formula  method  remark  EWF [eV]
LuZr/amorphous SiO2 stack  ML-DFT-r2SCAN  a learned potential made the glass; this method failed a lab check  3.34
TiSi/amorphous HfO2 stack  ML-DFT-r2SCAN  a learned potential made the glass; this method failed a lab check  3.72
crystalline Hf3MoN4/amorphous Al2O3 stack  ML-DFT-r2SCAN  a learned potential made the glass; this method failed a lab check  4.98
LuTi/amorphous HfSiO4 stack  ML-DFT-r2SCAN  a learned potential made the glass; this method failed a lab check  3.69
crystalline V3WN4 on amorphous HfSiO4 with 7 O/nm² between them  ML-DFT-r2SCAN  a learned potential made the glass; this method failed a lab check  5.99
Yb3Ru/amorphous SiO2 stack  ML-DFT-r2SCAN  a learned potential made the glass; this method failed a lab check  3.10
CuZr/amorphous SiO2 stack  ML-DFT-r2SCAN  a learned potential made the glass; this method failed a lab check  3.79
Zn3Zr on amorphous ZrO2  ML-DFT-r2SCAN  a learned potential made the glass; this method failed a lab check  3.81
largely disordered AlTl/amorphous Al2O3 stack  ML-DFT-r2SCAN  a learned potential made the glass; this method failed a lab check  3.60
Ni3Ir/amorphous Al2O3 stack, interfacial oxygen 7 nm⁻²  ML-DFT-r2SCAN  a learned potential made the glass; this method failed a lab check  6.01
RhNi/amorphous SiO2 stack  ML-DFT-r2SCAN  a learned potential made the glass; this method failed a lab check  4.48
largely disordered SnSb/amorphous Al2O3 stack  ML-DFT-r2SCAN  a learned potential made the glass; this method failed a lab check  4.36
crystalline HfZrN2 on amorphous ZrO2 with 4.5 O/nm² between them  ML-DFT-r2SCAN  a learned potential made the glass; this method failed a lab check  3.79
PtCr/amorphous SiO2 stack  ML-DFT-r2SCAN  a learned potential made the glass; this method failed a lab check  4.50
Lu3Rh/amorphous HfO2 stack  ML-DFT-r2SCAN  a learned potential made the glass; this method failed a lab check  3.28
largely disordered CrMg on amorphous ZrO2 with 4.5 O/nm² between them  ML-DFT-r2SCAN  a learned potential made the glass; this method failed a lab check  3.50
Sr3Ni on amorphous Al2O3  ML-DFT-r2SCAN  a learned potential made the glass; this method failed a lab check  3.24
crystalline VZn on amorphous HfO2  ML-DFT-r2SCAN  a learned potential made the glass; this method failed a lab check  3.89
GaW/amorphous HfSiO4 stack, interfacial oxygen 4.5 nm⁻²  ML-DFT-r2SCAN  a learned potential made the glass; this method failed a lab check  4.78
crystalline Mo3VC4/amorphous ZrO2 stack, interfacial oxygen 4.5 nm⁻²  ML-DFT-r2SCAN  a learned potential made the glass; this method failed a lab check  4.15
crystalline La on amorphous ZrO2 with 4.5 O/nm² between them  ML-DFT-r2SCAN  a learned potential made the glass; this method failed a lab check  3.48
Ti3Al/amorphous HfO2 stack  ML-DFT-r2SCAN  a learned potential made the glass; this method failed a lab check  3.57
ReTi/amorphous SiO2 stack  ML-DFT-r2SCAN  a learned potential made the glass; this method failed a lab check  3.80
ScZn/amorphous SiO2 stack  ML-DFT-r2SCAN  a learned potential made the glass; this method failed a lab check  3.50